ML-r2SCAN gives Ca3CuZn8 (R3m) a reflectance at 550 nm of 71.1 %.
ML-r2SCAN gives Sc5Cu4Au (P4/mmm) a reflectance at 550 nm of 33.7 %.
ML-r2SCAN predicts that Hf3As (P6322) has a reflectance at 550 nm of 51.9 %.
ML-r2SCAN gives La2NiAsPd2Pt8 (C2) a reflectance at 550 nm of 57.5 %.
ML-r2SCAN gives BaSr2Ca3 (P4/mmm) a reflectance at 550 nm of 67.2 %.
ML-r2SCAN gives Y3ScPt12 (P4/mmm) a reflectance at 550 nm of 57.3 %.
ML-r2SCAN predicts that Zn3AgRh2Au3 (Imm2) has a reflectance at 550 nm of 54.8 %.
ML-r2SCAN predicts that Ca2Ni4BiAs3 (P312) has a reflectance at 550 nm of 43.4 %.
ML-r2SCAN predicts that Sc6Ge2AgTe3 (C2/m) has a reflectance at 550 nm of 39.4 %.
ML-r2SCAN gives AlFe5Cu5Sn4Sb (R3m) a reflectance at 550 nm of 53.6 %.
ML-r2SCAN predicts that PtSc4Au (Immm) has a reflectance at 550 nm of 54.0 %.
ML-r2SCAN predicts that BaMnGe10Pt2Au2 (R-3m) has a reflectance at 550 nm of 58.4 %.
ML-r2SCAN gives MnPd3Pt4 (C2/m) a reflectance at 550 nm of 68.7 %.
ML-r2SCAN gives SrLaGa4 (Immm) a reflectance at 550 nm of 41.8 %.
ML-r2SCAN gives Au5GaSi (P4/mmm) a reflectance at 550 nm of 68.4 %.
ML-r2SCAN predicts that Ti7B10C2 (R-3m) has a reflectance at 550 nm of 52.2 %.
ML-r2SCAN gives NiPd3Ti8 (R-3) a reflectance at 550 nm of 58.1 %.
ML-r2SCAN gives Ti2Nb6Cu (C2/m) a reflectance at 550 nm of 61.0 %.
ML-r2SCAN predicts that BaAl4Ag2Pd5Ru (P1) has a reflectance at 550 nm of 56.3 %.
ML-r2SCAN predicts that Zr4As (I4/m) has a reflectance at 550 nm of 54.7 %.
ML-r2SCAN predicts that Ba4Ca2Mn3Zn9Au12 (Pm) has a reflectance at 550 nm of 60.7 %.
ML-r2SCAN gives CoCrAlSb (Pmmm) a reflectance at 550 nm of 49.2 %.
ML-r2SCAN predicts that Hf4CuPt2Au3 (P3m1) has a reflectance at 550 nm of 44.7 %.
ML-r2SCAN gives BaAu2Zn6 (P4/mmm) a reflectance at 550 nm of 72.4 %.